A machine-learned model estimated all of the following values to approximate the stated functional; they are not calculations or measurements. Some random noise has been added.

ML-predicted r2SCAN puts the segregation energy (minimum dopant energy over interface sites minus its energy within the semiconductor) for the Ti3Pt5/Si(111) heterointerface hosting the In-on-Si substitution (remark: an idealized interface) at about -1.1 eV.
ML-predicted r2SCAN best-site segregation energy for a single Ru interstitial placed at the Ir2Si-on-Ge(110) interface (remark: an idealized interface): -3.65 eV.
For the bulk-to-interface segregation energy for Nb at an interstitial site at the interface of Si(001) with an overlayer of TaNi3 (remark: an idealized interface), the ML-predicted r2SCAN value is about -3.3 eV.
System: a single Pd interstitial at the buried interface of amorphous SiO2-covered Ge(001) (remark: an idealized interface; a learned potential made the glass); functional: ML-predicted r2SCAN; dopant segregation energy (best interface site relative to the semiconductor interior, negative if the interface is preferred): about -0.39 eV.
Estimated solute segregation energy (energy with the dopant at its preferred interface site less that with it in the semiconductor) for the Te_Si substitutional defect placed at the NbAu2-on-Si(001) interface (remark: an idealized interface) (ML-predicted r2SCAN): -1.4 eV.
We report the ML-predicted r2SCAN segregation energy (final minus initial energy as the dopant leaves the semiconductor interior for the best interface site) for substitutional Te on the Si site in the interfacial region of PdGe/Si(001) (remark: an idealized interface) as -2.0 eV.
The value we adopt for the ML-predicted r2SCAN segregation energy (final minus initial energy as the dopant leaves the semiconductor interior for the best interface site) of the Mo interstitial in the interfacial region of TiNi2Ga/Si(001) (remark: an idealized interface) is -2.3 eV.
With exchange and correlation described by ML-predicted r2SCAN, the best-site segregation energy for a single Cr interstitial at the interface that Si(110) forms with GdSi (FeB type) (remark: an idealized interface) is -3.17 eV.
The predicted segregation energy (final minus initial energy as the dopant leaves the semiconductor interior for the best interface site) for interstitial Co at the junction of amorphous HfTiO4 and Si(001) (remark: an idealized interface; a learned potential made the glass), using ML-predicted r2SCAN, is about 0.0 eV.
Here the energy of segregation (dopant at the optimal interface site minus dopant in the semiconductor) for Al at an interstitial site at the Ge(001) face beneath a layer of amorphous HfO2 (remark: an idealized interface; a learned potential made the glass) is given by ML-predicted r2SCAN as -5.8 eV.
For reference, the ML-predicted r2SCAN dopant segregation energy for a single Pt interstitial at the interface that SiGe(001) forms with amorphous SrO (remark: an idealized interface; a learned potential made the glass) is -1.6 eV.
In the ML-predicted r2SCAN description of the Mo_i defect at the boundary between Si(110) and a film of Mo3Si (A15) (remark: an idealized interface), the solute segregation energy (energy with the dopant at its preferred interface site less that with it in the semiconductor) is -2.51 eV.
We consider a single Au interstitial located at the Si(110)/YGe boundary (remark: an idealized interface), for which the ML-predicted r2SCAN solute segregation energy (energy with the dopant at its preferred interface site less that with it in the semiconductor) is -2.8 eV.
ML-predicted r2SCAN predicts the best-site segregation energy (interface minus semiconductor interior) for Sn substituting for Ge at the interface of Ge(001) with an overlayer of RhGe (remark: an idealized interface) to be about -0.5 eV.
Q: What is the ML-predicted r2SCAN segregation energy (dopant energy at the best interface site minus that inside the semiconductor) for one Ti atom in an interstitial position placed at the Zn-on-SiGe(001) interface (remark: an idealized interface)? A: -1.5 eV.
For one As atom in place of a host Si atom at the interface of ScSi on Si(111) (remark: an idealized interface), we find the ML-predicted r2SCAN segregation energy per dopant atom to be -0.9 eV.
ML-predicted r2SCAN | a single Na interstitial at the Er/SiGe(001) interface (remark: an idealized interface) | segregation energy (best interface site versus semiconductor bulk, negative values favour pile-up) | -1.24 eV
Result for the Sr5Ge3/SiGe(001) interface with Bi on the Si sublattice (remark: an idealized interface), ML-predicted r2SCAN level, dopant segregation energy: -0.7 eV.
